Surrogate-model predictions

- MgO (Fm-3m), Ga on Mg's site next to La on Mg's site: estimated HSE06 hybrid DFT (remark: shallow levels aren't counted) ε(2+/0) − E_v 5.16 eV
- ferroelectric orthorhombic hafnium oxide, N-N pair (N(O)–N(O)): ML-HSE06 hybrid DFT binding energy for N(O)[+] + N(O)[2+] ⇌ (N(O)–N(O))[3+] (energy cost of separating the pair) 3.03 eV
- alpha-Al2O3 (R-3c), Cl on O's site next to interstitial vanadium (V, which isn't a vacancy): ML-HSE06 hybrid DFT binding energy for neutral pair from neutral constituents (energy cost of separating the pair) 1.93 eV
- wurtzite AlN (P63mc), Mo on Al's site next to Sb on Al's site: estimated HSE06 hybrid DFT binding energy for E_F at the CBM (energy cost of separating the pair) 0.69 eV
- α-quartz silica (P3₂21), P-K pair (P(Si)–Kᵢ): ML-predicted HSE06 hybrid DFT binding energy for neutral pair from neutral constituents (energy cost of separating the pair) 3.98 eV
- zirconium silicate (ZrSiO₄) (I4₁/amd), Ag-Sb pair (Ag(Zr)–Sb(Si)): ML-predicted HSE06 hybrid DFT binding energy for Ag(Zr)[-] + Sb(Si)[+] ⇌ (Ag(Zr)–Sb(Si))[0] (energy cost of separating the pair) 0.63 eV
- wurtzite beryllium oxide, vacancy-assisted diffusion of substitutional As on O sites, -1 charge state: surrogate HSE06 hybrid DFT migration barrier 5.05 eV
- diamond-cubic carbon, interstitial Ru (Ruᵢ) diffusion, +2 charge state: ML-estimated HSE06 hybrid DFT migration barrier 3.68 eV
- gallium nitride (GaN), Sr-vacancy pair (Sr(Ga)–Va(Ga)): ML-HSE06 hybrid DFT (remark: shallow levels aren't counted) E_c − ε(2+/+) 2.85 eV
- silicon (Si), Mn-Ni pair (Mnᵢ–Niᵢ): ML-predicted HSE06 hybrid DFT binding energy for Mnᵢ[2+] + Niᵢ[0] ⇌ (Mnᵢ–Niᵢ)[2+] (energy cost of separating the pair) 0.22 eV
- 3C-silicon carbide, B-Y pair (B(Si)–Y(C)): ML-HSE06 hybrid DFT (remark: shallow levels aren't counted) ε(+/0) − E_v 1.15 eV
- ordered Hf₀.₅Zr₀.₅O₂ (Pc), Ga-P pair (Ga(Zr)–P(O)), an ordered alloy: ML-HSE06 hybrid DFT binding energy for Ga(Zr)[-] + P(O)[+] ⇌ (Ga(Zr)–P(O))[0] (energy cost of separating the pair) 1.37 eV
- cubic indium oxide, Zr-Cu pair (Zr(In)–Cuᵢ): ML-estimated HSE06 hybrid DFT (remark: shallow levels aren't counted) ε(3+/2+) − E_v 1.03 eV
- zinc-blende Si₀.₅Ge₀.₅, pair made of a vacant Ge site and the vanadium interstitial, an ordered alloy: estimated HSE06 hybrid DFT binding energy for Va(Ge)[0] + vanadiumᵢ[+] ⇌ (Va(Ge)–vanadiumᵢ)[+] (energy cost of separating the pair) 2.22 eV
- monoclinic gallium oxide, Lu-Mg pair (Lu(Ga)–Mg(Ga)): ML-predicted HSE06 hybrid DFT binding energy for E_F at the CBM (energy cost of separating the pair) 0.04 eV
- hexagonal boron nitride, Mg-Sn pair (Mg(B)–Sn(B)): surrogate HSE06 hybrid DFT binding energy for Mg(B)[+] + Sn(B)[+] ⇌ (Mg(B)–Sn(B))[2+] (energy cost of separating the pair) 0.41 eV
- GaAs (F-43m), Cl migration by the vacancy mechanism, zinc-blende, on As's site, paired with a vacancy of As, charge -1: estimated r2SCAN meta-GGA migration barrier 2.76 eV
- hexagonal lanthanum oxide, Ta-O pair (Ta(La)–Oᵢ): surrogate HSE06 hybrid DFT binding energy for Ta(La)[-] + Oᵢ[2-] ⇌ (Ta(La)–Oᵢ)[3-] (energy cost of separating the pair) 0.43 eV
- Cu2O (Pn-3m), interstitial Cr next to interstitial Mn: ML-predicted HSE06 hybrid DFT (remark: shallow levels aren't counted) ε(2+/+) − E_v 0.72 eV